Estimated by a model fitted to DFT

surrogate hybrid DFT (HSE06) run on alpha-quartz O2Si, pair made of a fluorine atom occupying an oxygen lattice site and an interstitial sodium atom (remark: shallow levels aren't counted) finished: (2−/0) charge transition level above the VBM = 7.59 eV
ML-predicted hybrid DFT (HSE06) run on HfO4Zr (Pc), pair made of a bromine atom occupying an oxygen lattice site and an yttrium atom occupying a hafnium lattice site, chemically ordered alloy (remark: shallow levels aren't counted) finished: (0/2+) charge transition level above the VBM = 0.99 eV
ML-estimated hybrid DFT (HSE06) run on bixbyite In2O3 (Ia-3), C on In's site next to C on O's site (remark: shallow levels aren't counted) finished: (2+/3+) charge transition level above the VBM = 2.23 eV
ML-predicted hybrid DFT (HSE06) run on wurtzite GaN (P63mc), pair made of an indium atom occupying a gallium lattice site and a gallium-site vacancy (remark: shallow levels aren't counted) finished: (2−/−) charge transition level above the VBM = 1.85 eV
estimated hybrid DFT (HSE06) run on β-Si3N4 (P63/m), Ti on Si's site next to interstitial Cr (remark: shallow levels aren't counted) finished: (−/0) charge transition level above the VBM = 4.03 eV
ML-estimated hybrid DFT (HSE06) run on monoclinic HfO2, pair made of an indium atom occupying a hafnium lattice site and a hafnium-site vacancy (remark: shallow levels aren't counted) finished: (3−/−) charge transition level above the VBM = 2.12 eV
surrogate hybrid DFT (HSE06) run on rutile (O2Ti), pair made of a chlorine atom occupying an oxygen lattice site and a lutetium atom occupying a titanium lattice site (remark: shallow levels aren't counted) finished: (0/2+) charge transition level above the VBM = 0.5 eV
ML-hybrid DFT (HSE06) run on alpha-quartz GeO2 (P3121), Hf on Ge's site next to Sn on Ge's site (remark: shallow levels aren't counted) finished: (0/+) charge transition level above the VBM = 0.44 eV